Approximate values from a learned model for real and hypothetical materials:

Si27.1B8.1O61.5N3.2 glass
functional: ML-r²SCAN+rVV10
remark: a learned potential made the glass
Young's modulus (Y): 59 GPa

HfZrTiZn4SbSe (Amm2)
functional: ML-r2SCAN meta-GGA
formation energy per atom: -0.5 eV/atom

Cu2MoO4 (1 0 2) surface (P4/nbm), from the bulk band edges
functional: ML-r2SCAN meta-GGA
ionization energy: 5.5 eV

YRh5 on Cd2SeTe(001)
functional: ML-r2SCAN meta-GGA
interfacial energy per unit area (γ_int): -0.4 J m-2

Ga7AlSb8 (F-43m), interstitial Ga, in the growth that favours it most
functional: ML-r²SCAN+rVV10 with HSE06 band edges
remark: further charges may be stable
defect formation energy E^f for a mid-gap Fermi level: 1.8 eV

bilayer As2S2Se
functional: ML-r²SCAN+rVV10
remark: this method failed a lab check
reversible work of separation per unit interface area: 0.30 J m-2

Rb2BCl4F (P4/mmm)
functional: ML-HSE06 hybrid DFT
predicted Eg: 6.2 eV

Zr4TiN5 (I4/mmm), neutral V_N center, N-rich
functional: ML-r2SCAN meta-GGA
defect formation energy: 2.9 eV

amorphous Si53La47 oxynitride with 13% N
functional: an ML model of a learned potential
density ρ: 4.6 g/cm^3

PbBiO2N (0 1 1) surface (Cmcm)
functional: ML-r2SCAN meta-GGA
ionization energy: 4.8 eV

Si1−xGex (x = 0.0625)–AlxGa1−xAs (x = 0.125) heterointerface, pseudomorphic on GaAs(001)
functional: ML-HSE06+SOC
remark: this method failed a lab check
VBM of Si0.9375Ge0.0625 relative to Al0.125Ga0.875As: 0.0 eV

Pm-3m ScAl3(100) on a Pnma SrHfO3(010) substrate
functional: ML-r²SCAN+rVV10 with HSE06 band edges
remark: this method failed a lab check
electron barrier height: 1.4 eV

ScVO4 (I41/a), Sc migration by the vacancy mechanism, charge: 3, path: the easiest
functional: ML-r²SCAN on a learned potential's paths
migration barrier: 2.6 eV

CdGa2SnO6 (R-3)
functional: ML-r2SCAN meta-GGA
remark: without LO-TO splitting
ω_max(Γ): 676 cm⁻¹

amorphous In43Bi27Sn22Al8 oxide
functional: ML-r²SCAN+rVV10
remark: a learned potential made the glass
energy of formation from the elements: -1.8 eV/atom

La3Si6Pd7Pt (I4/mmm), neutral La vacancy, La-rich
functional: ML-r2SCAN meta-GGA
defect formation energy: 4.5 eV